Learned estimates of DFT results for real and hypothetical materials.

Calculations on the Ti$_{2}$AlC/O-terminated diamond(111) metal-semiconductor junction with ML-r²SCAN with HSE06 band edges (remark: this method failed a lab check) yield a barrier height Φ$_{Bn}$ of 3.64 eV.
With ML-DFT (r2SCAN), we obtain for MoCrO$_{6}$ (P2$_{1}$/c) a valence-band hole effective mass of 5.4 m_0.